Estimated by a model fitted to DFT

Crystal  Functional  Remark  Result
Pd₂B (010)/HfN (100) junction  ML-predicted r2SCAN+rVV10  -  work of interfacial separation 2.6 J/m²
Ti₃O (101̄0)/AlN (101̄0) junction  ML-predicted r2SCAN+rVV10  this method failed a lab check: work of separation  work of interfacial separation 3 J/m²
Sr₃BiN (110)/RuP₂ (010) junction  ML-predicted r2SCAN+rVV10  -  work of interfacial separation 1.2 J/m²
SrSe (100)/Ag₂O (100) junction  ML-predicted r2SCAN+rVV10  -  work of interfacial separation 1.3 J/m²
TbHg (111)/PdCoO₂ (0001) junction  ML-predicted r2SCAN+rVV10  -  work of interfacial separation 4.6 J/m²
PdCoO₂ (0001)/Nb₃Si (100) junction  ML-predicted r2SCAN+rVV10  -  work of interfacial separation 5 J/m²
Pt (111)/ScPt (110) junction  ML-predicted r2SCAN+rVV10  -  work of interfacial separation 4 J/m²
ZrSi₂ (001)/In₂Ge₂O₇ (110) junction  ML-predicted r2SCAN+rVV10  this method failed a lab check: work of separation  work of interfacial separation 1.9 J/m²
TaSi₂ (101̄0)/CsHgF₃ (110) junction  ML-predicted r2SCAN+rVV10  this method failed a lab check: work of separation  work of interfacial separation 3.1 J/m²
CoSn₂ (101)/MgCu₂ (110) junction  ML-predicted r2SCAN+rVV10  -  work of interfacial separation 2.1 J/m²
P6/mmm NbAu2(10-10) on Pm-3m TbHg(110)  ML-predicted r2SCAN+rVV10  -  work of interfacial separation 3.3 J/m²
Pt(001) on Zr-ended ZrB2(0001) (aluminium diboride structure)  ML-predicted r2SCAN+rVV10  this method has passed no lab check, and failed one on pairs that react  work of separation (WoS) 6.6 J/m²
In (001)/HfSi₂ (021) junction  ML-predicted r2SCAN+rVV10  -  work of interfacial separation 1.3 J/m²
I4/mcm Mo5Si3(101) on P4/mmm FePt(101)  ML-predicted r2SCAN+rVV10  -  work of interfacial separation 4.2 J/m²
P21/m NbSe3(001) on P4132 Ta3Al2C(110)  ML-predicted r2SCAN+rVV10  -  work of interfacial separation 2.3 J/m²
Hf₂S (0001)/Pd₃Te₂ (021) junction  ML-predicted r2SCAN+rVV10  -  work of interfacial separation 3.6 J/m²
Ti₆O (0001)/CoGa₃ (111) junction  ML-predicted r2SCAN+rVV10  -  work of interfacial separation 3.8 J/m²
Cd (0001) on Sr-terminated SrSnO₃ (010) (orthorhombic perovskite structure)  ML-predicted r2SCAN+rVV10  this method failed a lab check: a work of adhesion's change between two substrates  work of separation (WoS) 0.7 J/m²
Hf₂Si (101)/hexagonal C (0001) junction  ML-predicted r2SCAN+rVV10  -  work of interfacial separation 1 J/m²
Cu₂CdSnTe₄ (101)/ScNiBi (110) junction  ML-predicted r2SCAN+rVV10  -  work of interfacial separation 1.5 J/m²
VP (101̄0)/Na₂PtO₂ (010) junction  ML-predicted r2SCAN+rVV10  this method failed a lab check: work of separation  work of interfacial separation 1 J/m²
CsPbCl₃ (110)/KHgF₃ (110) junction  ML-predicted r2SCAN+rVV10  -  work of interfacial separation 0.5 J/m²
Zr₃GeO₈ (101)/ScPdSb (110) junction  ML-predicted r2SCAN+rVV10  -  work of interfacial separation 1.9 J/m²
Cu₃Au (100)/PbS (100) junction  ML-predicted r2SCAN+rVV10  this method failed a lab check: work of separation  work of interfacial separation 1.6 J/m²